Estimated by a model fitted to DFT

ErAs(100) grown on ZnSe(110) / ML-predicted r2SCAN+rVV10 (remark: this method failed a lab check: work of separation) / interface separation energy 0.6 J m-2